Learned estimates of DFT results (not simulated directly)

compound  symmetry  case  method  remark  result
Ge4 O9 Zn1  C2  germanium monovacancy  ML-HSE06 hybrid DFT  further charges may be stable  transition level above valence band (0/-1) 2.69 eV
a-Ba26.6Ge12La4.3O57.1  -  -  ML-r²SCAN+rVV10  a learned potential made the glass  Young's modulus 46.7 GPa